Machine-learning estimates, not calculations

According to ML-r2SCAN+rVV10, P6/mmm YCo5(0001) on I4/mcm Ta2Ni(110) has an ideal work of separation of 5.61 J m-2.
At the ML-r2SCAN+rVV10 level, cubic NaCl(110)/tetragonal CuInS2(110) shows an ideal work of separation of 0.68 J m-2.
At the ML-r2SCAN+rVV10 level, hexagonal Hf2S(10-12)/tetragonal Ta2Ni(110) shows an ideal work of separation of 4.2 J m-2.
At the ML-r2SCAN+rVV10 level, cubic YMg(100)/orthorhombic LaAsTe(001) (remark: this method failed a lab check: work of separation) shows an ideal work of separation of 2.22 J m-2.
According to ML-r2SCAN+rVV10, hexagonal TaB2(10-11)/tetragonal CdZnTe2(001) [zincblende (100)] (remark: this method failed a lab check: work of separation) has an ideal work of separation of 1.01 J m-2.
According to ML-r2SCAN+rVV10, rhombohedral As(0001)/cubic AlP(111)A (remark: this method failed a lab check: work of separation) has an ideal work of separation of 0.97 J m-2.
At the ML-r2SCAN+rVV10 level, hexagonal Co(0001)/cubic BAs(110) (remark: this method failed a lab check: work of separation) shows an ideal work of separation of 2.62 J m-2.
According to ML-r2SCAN+rVV10, β-W(110)/orthorhombic GdAlO3(100) (remark: this method failed a lab check: work of separation) has an ideal work of separation of 2.7 J m-2.
According to ML-r2SCAN+rVV10, I4/mcm Fe2B(101) on Pm-3m YPt3(100) has an ideal work of separation of 4 J m-2.
According to ML-r2SCAN+rVV10, P63/mmc Be(0001) on P42/mnm NiF2(100) (remark: this method failed a lab check: work of separation) has an ideal work of separation of 0.66 J m-2.
At the ML-r2SCAN+rVV10 level, Fm-3m Co(100) on Pnma PtSi(100) shows an ideal work of separation of 3.59 J m-2.
At the ML-r2SCAN+rVV10 level, rhombohedral TlBiTe2(10-14)/cubic CaF2(110) shows an ideal work of separation of 0.34 J m-2.
At the ML-r2SCAN+rVV10 level, Fm-3m VH2(110) on I-42m Cu2HgSiTe4(110) (remark: this method failed a lab check: work of separation) shows an ideal work of separation of 0.92 J m-2.
According to ML-r2SCAN+rVV10, brownmillerite-type Ca2Al2O5(010)/orthorhombic RuAs2(010) has an ideal work of separation of 1.19 J m-2.
According to ML-r2SCAN+rVV10, CsCl-type HoHg(110)/rhombohedral IrF3(01-12) (remark: this method failed a lab check: work of separation) has an ideal work of separation of 3.69 J m-2.
At the ML-r2SCAN+rVV10 level, C15 NdMg2(100)/tetragonal Sr2TiO4(001) (remark: this method failed a lab check: work of separation) shows an ideal work of separation of 1.45 J m-2.
According to ML-r2SCAN+rVV10, cubic SrCl2(111)/half-Heusler HoNiSb(110) has an ideal work of separation of 0.6 J m-2.
According to ML-r2SCAN+rVV10, face-centered cubic Ag(110)/grossite CaAl4O7(110) (remark: this method failed a lab check: work of separation) has an ideal work of separation of 1.08 J m-2.
According to ML-r2SCAN+rVV10, cubic BaNbO3(100)/cubic ZrRh3(111) has an ideal work of separation of 2.74 J m-2.
According to ML-r2SCAN+rVV10, Fm-3m ErSb(100) on P4mm BaTiO3(110) (remark: this method failed a lab check: work of separation) has an ideal work of separation of 1.07 J m-2.
According to ML-r2SCAN+rVV10, β-Mo2N(001)/cubic ScSb(100) has an ideal work of separation of 2.81 J m-2.
According to ML-r2SCAN+rVV10, trigonal Ag2F(01-11)/monoclinic Ni3Sn4(001) has an ideal work of separation of 1.5 J m-2.
At the ML-r2SCAN+rVV10 level, Pm-3m YPd3(100) on Fm-3m SrO(100) (remark: this method failed a lab check: work of separation) shows an ideal work of separation of 1.03 J m-2.
According to ML-r2SCAN+rVV10, hexagonal YB2(10-11)/CsCl-type PrHg(111) has an ideal work of separation of 2 J m-2.
At the ML-r2SCAN+rVV10 level, tetragonal BaNb7O9(001)/hexagonal LaSeF(10-14) (remark: this method failed a lab check: work of separation) shows an ideal work of separation of 1.04 J m-2.
According to ML-r2SCAN+rVV10, cubic Mo3Ga(100)/orthorhombic Co2Si(100) has an ideal work of separation of 5.03 J m-2.
According to ML-r2SCAN+rVV10, R-3m Ba3As2O8(01-12) on Cmce BaSiN2(010) has an ideal work of separation of 0.79 J m-2.
According to ML-r2SCAN+rVV10, Fd-3m LaRh2(100) on I4/mmm TiH2(101) has an ideal work of separation of 2.61 J m-2.
At the ML-r2SCAN+rVV10 level, tetragonal SnO2(100)/orthorhombic TlAgTe(100) shows an ideal work of separation of 0.65 J m-2.
At the ML-r2SCAN+rVV10 level, orthorhombic NiGe(101)/trigonal Sm2O2S(0001) (remark: this method failed a lab check: work of separation) shows an ideal work of separation of 1.19 J m-2.
At the ML-r2SCAN+rVV10 level, cubic Ca(100)/orthorhombic RuB2(110) shows an ideal work of separation of 2.42 J m-2.
At the ML-r2SCAN+rVV10 level, NiAl(110) on HfSiO4(101) (zircon structure) (remark: this method failed a lab check: a work of adhesion's change between two substrates) shows an ideal work of separation of 1.19 J m-2.